1. hexagonal indium(II) selenide in P-6m2, N-for-Se substitution: ML-r2SCAN+rVV10 with HSE06 band edges (remark: further charges may be stable) acceptor ionization energy (0/-) 0.27 eV
2. SrYAsSe in R3m, As on Se's site: ML-r2SCAN+rVV10 with HSE06 band edges (remark: further charges may be stable) acceptor ionization energy (0/-) 0.00 eV
3. rhombohedral B6CaHfO18Sr6 in R-3, O vacancy: ML-DD-RSH-CAM (remark: further charges may be stable) acceptor ionization energy (0/-) 7.47 eV
4. CaMoO4 in I41/a, Co on Mo's site: ML-DFT-HSE06 (remark: further charges may be stable) acceptor ionization energy (0/-) 1.69 eV
5. cubic gallium monoarsenide in F-43m, C-for-As substitution: ML-r2SCAN with HSE06 band edges (remark: further charges may be stable) acceptor ionization energy (0/-) 0.02 eV
6. tetragonal AsLaOZn in P4/nmm, Eu-for-La substitution: ML-r2SCAN with HSE06 band edges (remark: further charges may be stable) acceptor ionization energy (0/-) 0.53 eV
7. orthorhombic aluminium molybdate in Pbcn, Ta-for-Mo substitution: ML-r2SCAN with HSE06 band edges (remark: further charges may be stable) acceptor ionization energy (0/-) 1.77 eV
8. K2AgNpS4 in Pnn2, Pb on Np's site: ML-r2SCAN+rVV10 with HSE06 band edges (remark: further charges may be stable) acceptor ionization energy (0/-) 0.61 eV
9. cubic CoSe8Zn7 in F-43m, Sb-for-Se substitution: ML-r2SCAN with HSE06 band edges (remark: further charges may be stable) acceptor ionization energy (0/-) 0.98 eV
10. Sc2Si4Te11 in P-1, P on Te's site: ML-r2SCAN+rVV10 with HSE06 band edges (remark: further charges may be stable) acceptor ionization energy (0/-) 0.23 eV
11. monoclinic aluminum orthotantalate in C2/m, interstitial Ta: ML-DFT-HSE06 (remark: further charges may be stable) acceptor ionization energy (0/-) 5.05 eV
12. triclinic antimony thiophosphate in P-1, Sb on the S site: ML-r2SCAN+rVV10 with HSE06 band edges (remark: further charges may be stable) acceptor ionization energy (0/-) 1.28 eV
13. cubic elemental silicon in Fd-3m, As on a lattice site: ML-DFT-HSE06 (remark: further charges may be stable) acceptor ionization energy (0/-) 1.43 eV
14. orthorhombic HgS2Y in Pnma, Y on the Hg site: ML-r2SCAN with HSE06 band edges (remark: further charges may be stable) acceptor ionization energy (0/-) 2.05 eV
15. Cd2Sn2AsP3 in C2, Cd vacancy: ML-r2SCAN with HSE06 band edges (remark: further charges may be stable) acceptor ionization energy (0/-) 0.37 eV
16. orthorhombic GeO4Ti in Cmmm, Al-for-Ti substitution: ML-DD-RSH-CAM (remark: further charges may be stable) acceptor ionization energy (0/-) 1.13 eV
17. monoclinic ordered CuAlSe1.5S0.5 in C2, N-for-S substitution: ML-r2SCAN with HSE06 band edges (remark: further charges may be stable) acceptor ionization energy (0/-) 0.47 eV
18. orthorhombic Ba5N6Si2 in P2_12_12_1, K-for-Ba substitution: ML-DFT-HSE06 (remark: further charges may be stable) acceptor ionization energy (0/-) 0.48 eV
19. monoclinic AgLiSe2 in P2_1/c, Se vacancy: ML-DD-RSH-CAM (remark: further charges may be stable) acceptor ionization energy (0/-) 1.16 eV
20. tetragonal ordered Mg0.5Zn0.5S in I-42d, N-for-S substitution: ML-DFT-HSE06 (remark: further charges may be stable) acceptor ionization energy (0/-) 0.92 eV
21. cubic sodium magnesium trifluoride, Se-for-F substitution: ML-DD-RSH-CAM (remark: further charges may be stable) acceptor ionization energy (0/-) 7.73 eV
22. monoclinic ordered AgAlTe1.5S0.5 in C2, Mg-for-Al substitution: ML-DFT-HSE06 (remark: further charges may be stable) acceptor ionization energy (0/-) 0.08 eV
23. double perovskite O6SbSr2Y, Mn-for-Sb substitution: ML-r2SCAN with HSE06 band edges (remark: further charges may be stable) acceptor ionization energy (0/-) 1.27 eV
24. PdS in P42/m, As on S's site: ML-DD-RSH-CAM (remark: further charges may be stable) acceptor ionization energy (0/-) 0.67 eV